trigonal HfSeO [P3m1]
functional: ML-r²SCAN+D4
mean lattice thermal conductivity with one isotope of each element at 300 K by the Boltzmann equation in r2SCAN: 13.3 W/(m K)

SrZr0.25Sn0.75O3/Ba0.5Pb0.5Zr0.75Ge0.25O3 on Ba0.5Sr0.5Zr0.75Sn0.25O3(001)
functional: an ML model of a dielectric-dependent hybrid + SOC
remark: this method failed a lab check
electron barrier from the first layer into the second: 0.36 eV

amorphous niobium germanium gallium zinc oxide (Nb0.52Ge0.29Ga0.14Zn0.05O2.14)
functional: ML-r²SCAN+rVV10
remark: a learned potential made the glass
density: 4.24 g/cm³

rhombohedral Nd3PO6 (0001) [R-3]
functional: ML-r2SCAN
remark: 4f levels left out
ionization potential: 4.45 eV

monoclinic HfTa9FeMo12Rh17 (111) [P21/m]
functional: ML-r2SCAN
work function: 4.35 eV

rhombohedral ZnGeO3 [R3c], F_O center, at the chemical potential limit most favorable to the defect
functional: ML-r²SCAN with HSE06 band edges
remark: further charges may be stable
formation energy with Fermi level in mid gap: -0.65 eV

hexagonal Zr2SbN2 [P63/mmc]
functional: ML-r2SCAN
remark: without LO-TO splitting
top optical phonon: 585 cm⁻¹

tetragonal Ba2In2Fe2Cu2O9 [P42]
functional: ML-r2SCAN
mean linear thermal expansion at 300 K: 9.1 ppm/K

tetragonal Ti2PdAg3Al2 [P-4m2]
functional: ML-r2SCAN
plasma frequency: 3.18 eV

largely disordered W3La deposited on amorphous SiO2
functional: ML-r2SCAN
remark: a learned potential made the glass
unrelaxed work of separation: 2.94 J/m²

trigonal TiRu2S6 [P-31m]
functional: ML-r2SCAN
energy of formation: -0.75 eV per atom

interface between Li (110) and La2SiO5 (−101)
functional: ML-r²SCAN+rVV10 with HSE06 band edges
electron barrier: 1.33 eV

triclinic Cr2Fe3Nb(PO4)6 [P1]
functional: ML-HSE06
estimated band gap: 1.59 eV

monoclinic Na2Hf6O13 (100) [C2/m], from the bulk band edges
functional: ML-r2SCAN
ionization potential: 6.07 eV

tetragonal Ag2MgSiTe4 [I-4]
functional: ML-r2SCAN
bulk modulus: 43.3 GPa

trigonal Ge5Sb2Te8
functional: ML-r²SCAN+rVV10
shear modulus: 27.7 GPa

tetragonal Ba4Sr3YMg4Zn4 [P4mm]
functional: ML-r2SCAN
estimated band gap: 0.00 eV

trigonal V6C5 (0001) on rhombohedral ZnPtF6 (11-20), fit 2
functional: ML-r²SCAN+rVV10
remark: this method failed a lab check
work of separation: 3.66 J/m²

Pnma BaSi2O5(100) on Pm-3m BaZrO3(100)
functional: ML-r²SCAN+rVV10 with HSE06 band edges
valence offset (film less substrate): -1.49 eV

Na2Zn11S12 [P-4m2], Na vacancy
functional: ML-HSE06
remark: further charges may be stable
transition level above valence band (+1/0): 0.17 eV

HfZr3ThN3 [P4/mmm], neutral N vacancy, N-rich
functional: ML-r2SCAN
defect formation energy: 3.96 eV

orthorhombic K2Rb4Ga3Ag9Te12 [Pna21]
functional: ML-r²SCAN+rVV10
estimated band gap: 1.04 eV

orthorhombic RaAl4O7 [Pnma]
functional: ML-r2SCAN
remark: without LO-TO splitting
top optical phonon: 981 cm⁻¹

orthorhombic V3W2N12 (111) [Pbcn]
functional: ML-RPBE
adsorption energy of CO by RPBE: -0.95 eV